Na2MnBr2Cl2 (C2/m) | ML-r2SCAN+U+rVV10 | effective mass of a hole (m*_h) 2.94 mₑ
Rb5Al3O6 (I-42d) | ML-r2SCAN+U | effective mass of a hole (m*_h) 4.4 mₑ
YVS4 (P-1) | ML-r2SCAN+rVV10 | effective mass of a hole (m*_h) 2.08 mₑ
Ba2Ag(SbH3)2 (C2/m) | ML-DFT (r2SCAN) | effective mass of a hole (m*_h) 0.47 mₑ